NdGeBO₅ (P2₁/c), temperature: 300
functional: ML-r2SCAN
mean lattice thermal conductivity with one isotope of each element at 300 K by the Boltzmann equation in r2SCAN: 5.4 W/(m K)